* Ga3CuAs2Se2 (space group P-4m2, no. 115), N_Se: ML-r2SCAN with HSE06 band edges (remark: further charges may be stable) (-1/0) CTL above the VBM 0.1 eV
* Ti2GaSi (space group P21): ML-r²SCAN bulk resistivity at room temperature 34 micro-ohm cm